Estimates for ideal, clean interfaces

estimated r²SCAN+rVV10 predicts that a hexagonal TaS₂(0001)/monoclinic Pt₃Si(111̄) stack has a work of separation of 1.7 J/m².
estimated r²SCAN+rVV10 predicts that an orthorhombic RuB₂(001)/monoclinic ZrO₂(110) stack (remark: this method failed a lab check: work of separation) has a work of separation of 2 J/m².
estimated r²SCAN+rVV10 gives a hexagonal SrAg₅(101̄0)/tetragonal Sn(110) stack a work of separation of 1.6 J/m².
estimated r²SCAN+rVV10 gives an orthorhombic Cu₂SnTe₃(121)/tetragonal Pt₃Ge(101) stack a work of separation of 1.7 J/m².
estimated r²SCAN+rVV10 gives a tetragonal Mo₂N(100)/D03-ordered Fe₃Al(100) stack a work of separation of 5.3 J/m².
estimated r²SCAN+rVV10 predicts that an orthorhombic Zr₂Se(100)/hexagonal YGa₂(112̄0) stack has a work of separation of 1.7 J/m².
estimated r²SCAN+rVV10 predicts that a hexagonal YSi₂(112̄0)/orthorhombic V₃B₄(112) stack has a work of separation of 2.7 J/m².
estimated r²SCAN+rVV10 predicts that a trigonal Sc₂C(0001)/cubic CoAl(110) stack has a work of separation of 3.6 J/m².
estimated r²SCAN+rVV10 predicts that CuAu(101)/LaAlO₃(101̄4) (remark: this method failed a lab check: a work of adhesion's change between two substrates) has a work of separation of 1.2 J/m².
estimated r²SCAN+rVV10 gives a hexagonal BeO(101̄0)/orthorhombic La₄O₄Se₃(100) stack a work of separation of 0.6 J/m².
estimated r²SCAN+rVV10 gives R-3m KYS2(0001) on R-3m TlBiTe2(01-12) a work of separation of 0.3 J/m².
estimated r²SCAN+rVV10 gives a hexagonal Zr(101̄0)/tetragonal TiAl(101) stack a work of separation of 3.5 J/m².
estimated r²SCAN+rVV10 predicts that a cubic CoSi(100)/tetragonal CdGeAs₂(101) stack (remark: this method failed a lab check: work of separation) has a work of separation of 1.4 J/m².
estimated r²SCAN+rVV10 gives a cubic MgAg(111)/trigonal MgBr₂(0001) stack (remark: this method failed a lab check: work of separation) a work of separation of 0.2 J/m².
estimated r²SCAN+rVV10 predicts that a tetragonal CuMnAs(100)/monoclinic Co₂Al₉(101) stack has a work of separation of 2.6 J/m².
estimated r²SCAN+rVV10 gives Fm-3m Cu(111) on R-3c TeO3(10-11) (remark: this method failed a lab check: work of separation) a work of separation of 3 J/m².
estimated r²SCAN+rVV10 gives an orthorhombic NiGe(001)/hexagonal Ta₅N₆(101̄0) stack a work of separation of 3 J/m².
estimated r²SCAN+rVV10 gives a B3 BeTe(110)/orthorhombic SrSnO₃(001) stack a work of separation of 1.8 J/m².
estimated r²SCAN+rVV10 gives an α-Al(100)/rhombohedral RbHoSe₂(0001) stack (remark: this method failed a lab check: work of separation) a work of separation of 0.2 J/m².
estimated r²SCAN+rVV10 predicts that Al(111)/diamond-structured C(001) (remark: this method failed its lab check) has a work of separation of 2.8 J/m².
estimated r²SCAN+rVV10 predicts that an orthorhombic LaOS(110)/orthorhombic GeS(100) stack has a work of separation of 0.5 J/m².
estimated r²SCAN+rVV10 predicts that an orthorhombic Mo₂C(101)/rhombohedral MoB₂(101̄1) stack has a work of separation of 5.2 J/m².
estimated r²SCAN+rVV10 predicts that an α-Tl(0001)/cubic Laves phase ScNi₂(111) stack has a work of separation of 2.2 J/m².
estimated r²SCAN+rVV10 predicts that a bct In(101)/tetragonal Nb₃Si₂(110) stack has a work of separation of 2.6 J/m².
estimated r²SCAN+rVV10 predicts that a hexagonal Zr₃Al₃C₅(0001)/ζ-Fe2N-type W₂C(101) stack has a work of separation of 3.6 J/m².
estimated r²SCAN+rVV10 predicts that a face-centered cubic Rh(111)/monoclinic Pt₃Si(111̄) stack has a work of separation of 4.3 J/m².
estimated r²SCAN+rVV10 gives Al(001)/V-ended V₃Si(001) (remark: this method has passed no lab check, and failed one on pairs that react) a work of separation of 3.6 J/m².
estimated r²SCAN+rVV10 predicts that Rh(001) on WO3(010) (monoclinic tungsten trioxide structure) (remark: this method failed a lab check: a work of adhesion's change between two substrates) has a work of separation of 0.9 J/m².
estimated r²SCAN+rVV10 gives Au(111)/LaInO₃(010) (remark: this method failed a lab check: a work of adhesion's change between two substrates) a work of separation of 1.5 J/m².
estimated r²SCAN+rVV10 predicts that a tetragonal Hf₃Te₂(001)/cubic Ca(100) stack has a work of separation of 1 J/m².
estimated r²SCAN+rVV10 predicts that a tetragonal TaAs(101)/cubic Ti₂C(110) stack has a work of separation of 3.5 J/m².
estimated r²SCAN+rVV10 gives Im-3m W(100) on P42/mnm MgF2(100) (remark: this method failed a lab check: work of separation) a work of separation of 0.9 J/m².